Estimates, from a fitted model

Columns: ML-estimated energy gap [eV]; ML-estimated Debye temperature [K]; ML-estimated average atomic volume [Å³]; ML-estimated formation enthalpy [eV per atom]; ML-estimated bulk modulus [GPa]
CaMnTe2O6 is 3.3 298 15.38 -1.87 45.3
MoCdSr2O6 is 2.7 378 13.57 -2.49 127
Na2BaP2O7 is 6.7 388 13.69 -2.82 48.9
Sb1.18Ga0.82Te0.15 is 0.61 238 28.6 -0.22 49.7
F1.88Br0.12 is 4.5 173 14.65 -0.45 7.5
LiAs5BiBrO9 is 3.1 265 16.13 -1.40 37.8
TlHS is 2.1 124 21.5 -0.23 14.6
Bi5Te7Cl is 0.28 159 33.3 -0.25 35.3